Task: estimate the ML-r2SCAN+rVV10 result for orthorhombic BeSiN₂(100)/tetragonal Ca₃BN₃(110) (remark: this method failed a lab check).
Answer: work of separation W_sep 1.94 J m-2